ML estimates for known or invented materials

C10H11N3O3 (space group P-1, triclinic) was studied in ML-r2SCAN+rVV10, where its mean lattice thermal conductivity with one isotope of each element at 300 K by the Boltzmann equation in r2SCAN equals 1.77 W/(m K).
Within ML-r2SCAN with HSE06 band edges, LaB6 on top of F-terminated diamond (111) (remark: this method failed a lab check) is found to have an electron barrier of 0.47 eV.
Within ML-HSE06 with spin–orbit coupling, Hg0.625Cd0.375Se0.125Te0.875/HgSe on CdTe(001) (remark: this method failed a lab check) is found to have an electron barrier from the first layer into the second of -0.61 eV.
Within ML-r2SCAN with HSE06 band edges, interstitial P in BeGeP2 (space group I-42d) (remark: further charges may be stable) is found to have a transition level above valence band (0/-1) of 1.20 eV.
Within ML-r2SCAN meta-GGA, Mg6MnAu5 (space group Cmmm, orthorhombic) is found to have a formation energy of -0.51 eV/atom.
Within ML-r2SCAN meta-GGA, Ba3CaTiWO9 (space group P6_3mc, hexagonal) is found to have a shear modulus of 51 GPa.
The V_Ru defect in NaMg2RuH7 (space group P6_3/mmc, hexagonal) was studied in ML-r2SCAN with HSE06 band edges (remark: further charges may be stable), where its transition level above valence band (0/-1) equals 3.52 eV.
Within an ML model of a dielectric-dependent hybrid with spin–orbit coupling, β-Ga1.5In0.5O3/β-Ga2O3 (substrate: β-Al0.5Ga1.5O3(010)) (remark: this method failed a lab check) is found to have an electron barrier from the first layer into the second of 0.55 eV.
Within ML-r2SCAN meta-GGA, a pyrochlore Dy2Tc2O7(210) slab is found to have a surface energy of 1.85 J/m2.
Within ML-r2SCAN with HSE06 band edges, ZrGa2 on top of GaAs (001) (remark: this method failed a lab check) is found to have an electron barrier of 0.51 eV.
Within ML-r2SCAN with HSE06 band edges, Zr3Si2 on top of 6H-SiC (000-1) (remark: this method failed a lab check) is found to have an electron barrier of 0.99 eV.
Ga0.1875In0.8125As/InP0.125As0.875 (substrate: Si(001)) was studied in ML-HSE06 with spin–orbit coupling (remark: this method failed a lab check), where its hole barrier from the first layer into the second equals 0.01 eV.
The (111) facet of Z phase (CrNbN) was studied in ML-r2SCAN meta-GGA, where its work function equals 3.76 eV.
Pb3Cu8ZnO8 (space group P3m1, trigonal) was studied in ML-r2SCAN+U, where its predicted band gap equals 1.34 eV.
ZrNi3 on top of CdSe (0001) was studied in ML-r2SCAN meta-GGA, where its interface energy equals 0.47 J/m².
a CsNiGeS4(112) slab (space group Pmmm, orthorhombic) was studied in ML-r2SCAN meta-GGA, where its ionization energy equals 5.02 eV.
The (001) surface of K2AgVS4 (space group Fddd) (from the bulk band edges) was studied in ML-HSE06 hybrid DFT, where its ionization energy equals 5.23 eV.
SrZr11Sn7As6O52 (space group P-3m1) was studied in ML-r2SCAN+rVV10, where its mean lattice thermal conductivity with one isotope of each element at 300 K by the Boltzmann equation in r2SCAN equals 4.8 W/(m K).
Within ML-r2SCAN meta-GGA, non-crystalline aluminum silicon strontium oxide (Si/(Al+Si+Sr) = 0.25, Sr/(Al+Si+Sr) = 0.07) (remark: a learned potential made the glass) is found to have a static dielectric constant of 7.5.
Dy on Al's site in KAlOS (space group Cmce) (in the growth that favours it most) was studied in ML-r2SCAN+rVV10 with HSE06 band edges (remark: further charges may be stable), where its formation energy with Fermi level in mid gap equals 1.75 eV.
Within ML-HSE06+D3, CsRbGdScO4 (space group P-3, trigonal) is found to have a predicted band gap of 4.70 eV.
single-layer PtS2 supported on NbSe2 was studied in ML-r2SCAN+rVV10 with HSE06 band edges (remark: this method failed a lab check), where its electron barrier equals 1.40 eV.
Within ML-r2SCAN meta-GGA, a-Fe-Sn-Ni-B (21 at.% Sn, 8 at.% Ni and 2 at.% B, balance Fe) (remark: a learned potential made the glass) is found to have a density of 7.93 g/cm³.
Within ML-GGA-PBEsol, Sr4Ag3As3Cl2 (space group R3m, rhombohedral) is found to have a bulk modulus of 45.7 GPa.